Estimates for ideal, clean interfaces

According to surrogate r2SCAN+rVV10, P-6m2 WC(11-20) on Fm-3m K2PtCl6(100) (remark: this method failed a lab check: work of separation) has an interfacial work of separation of 0.95 J m⁻².
According to surrogate r2SCAN+rVV10, Im-3m Fe(110) on P6/mmm YSi2(10-11) has an interfacial work of separation of 3.42 J m⁻².